crystal & space group & case & theory & remark & transition level above valence band (0/-1) [eV] \\
\hline
monoclinic YCuS2 & P21/c, No. 14 & Cu antisite on the S site & ML-DD-RSH-CAM & further charges may be stable & 2.2 \\
monoclinic K3VO3S & P21/m, No. 11 & C at the O position & ML-HSE06 & further charges may be stable & 2.8 \\
orthorhombic ordered Sn0.5Ge0.5O2 & P2221, No. 17 & missing O atom & ML-DD-RSH-CAM & further charges may be stable & 4.8 \\
tetragonal BaZrN2 & P4/nmm, No. 129 & K at the Ba position & ML-HSE06 & further charges may be stable & 0.0 \\
GeSiB5 & C2 & Si vacancy & ML-r2SCAN with HSE06 band edges & further charges may be stable & 1.4 \\
tetragonal Cd3BeTe4 & I-42m, No. 121 & Cu at the Be position & ML-r2SCAN+rVV10 with HSE06 band edges & further charges may be stable & 0.4 \\
NaCaB5O9 & P21/c & Na on Ca's site & ML-DD-RSH-CAM & further charges may be stable & 3.0 \\
monoclinic Ca3HfZr2N6 & C2/m, No. 12 & C at the N position & ML-HSE06 & further charges may be stable & 0.6 \\
trigonal SiO2 & P3121, No. 152 & Al at the Si position & ML-HSE06 & further charges may be stable & 1.4 \\
monoclinic Y2SiO5 & P21/c, No. 14 & Al at the Si position & ML-r2SCAN with HSE06 band edges & further charges may be stable & 1.2 \\
hexagonal GaSe & P-6m2, No. 187 & P at the Se position & ML-DD-RSH-CAM & further charges may be stable & 0.3 \\
tetragonal ZnGeAs2 & I-42d, No. 122 & Co at the Zn position & ML-HSE06 & further charges may be stable & 0.9 \\
hexagonal La3AgSiS7 & P63, No. 173 & As at the S position & ML-r2SCAN with HSE06 band edges & further charges may be stable & 1.0 \\
orthorhombic BiVO4 & Pbcn, No. 60 & Mn at the vanadium position & ML-r2SCAN with HSE06 band edges & further charges may be stable & 2.0 \\
orthorhombic Si & Cmcm, No. 63 & substitutional Al & ML-r2SCAN with HSE06 band edges & further charges may be stable & 0.0 \\
monoclinic Sr2Mn3O8 & C2/m, No. 12 & Al at the Sr position & ML-r2SCAN with HSE06 band edges & further charges may be stable & 2.8 \\